According to ML-r²SCAN, monoclinic AgCO2B4 in No. 15 has a vibrational Helmholtz energy A_vib at 50 K of 119.9 meV per atom.

According to ML-r²SCAN, orthorhombic CoV5Ga6 in No. 38 has a ρλ along the worst axis of 46.6 ×10⁻¹⁶ Ω m².

According to ML-r²SCAN, orthorhombic SmAl12Co10Si2 in No. 74 has an imaginary dielectric function ε2 (interband only) at 2 eV of 14.8.

According to ML-r²SCAN, monoclinic Ni2TeO in No. 8 has a cohesive energy Ec of 4.05 eV atom⁻¹.